Learned estimates of DFT results for possibly hypothetical materials:

| Compound | Space group | Method | Formation energy [eV atom⁻¹] |
|---|---|---|---|
| double perovskite Ba2CaWO6 | Fm-3m, #225 | ML-r²SCAN | -3.07 |